Estimates, from a fitted model

For each compound: ML-estimated dielectric constant; ML-estimated enthalpy of formation from the elements [eV/atom]; ML-estimated volume per atom [Å³]
Ti3SnO8 (Pbcn): 43.1 -2.93 10.6
La₂ZnSnO₆: 22.1 -2.91 13.1
Ba₂Sr(BO₂)₆: 7.1 -2.96 13.0
K₄Rb₂Mg₂O₅: 9.6 -1.85 19.2
La3Tb3Mo2O15: 20.3 -3.30 14.1
V₄SnS₈: 14.8 -1.00 18.1
tetragonal Y₀.₅₉VBi₀.₄₁O₄ (I4₁/amd): 21.1 -2.66 13.7
VCoMoO6: 11.2 -1.98 12.6
Ba₂Tb₀.₂₅Ce₀.₀₁₈NbDy₀.₇₅O₆.₀₃₆: 41.3 -3.42 15.2
Eu₂MnBaO₆: 22.4 -3.00 13.4
RbEr(WO₄)₂: 12.4 -2.70 13.5
K₂MgBr₄: 6.2 -1.98 32
Mn4SbNbO9: 19.6 -2.17 11.8
Mg₀.₇₂Zn₀.₂₈O: 11.9 -2.75 9.5
PrNdO3: 25.7 -3.73 15.6
SmInTe₃: 18.5 -1.03 33
Nd4ZnS6O: 19.4 -2.35 21
AgAl₀.₄Ga₀.₆O₂: 10.4 -1.77 11.8
magnesium metaphosphate (MgP₂O₆): 5.6 -2.73 11.6
CeAgSe2 (P21/c): 18.7 -1.46 25
SrMgSi₂O₆: 7.8 -3.33 11.6
PbSn0.82Ti0.18O3: 116 -1.77 13.8
ZnSi2(BiO4)2 (Pnma): 16.8 -2.19 13.3
In₃Bi₅O₁₂: 33.1 -1.47 15.1